ML-HSE06 with spin-orbit coupling where it matters, averaged at 300 K, over all directions gives monoclinic CdBe2Te3 [#8] a direction-averaged hole mass from HSE06 of 0.4 m₀.
ML-r2SCAN+rVV10 predicts that tetragonal RuS3Cl8 [#119] has an effective mass (holes) of 11 m₀.
ML-r2SCAN+rVV10 gives rhombohedral Li2TlScCl6 [#148] an effective mass (holes) of 1.4 m₀.
ML-r2SCAN+rVV10 gives Sr8Li9La4Cu3As12 [Pm] an effective mass (holes) of 0.8 m₀.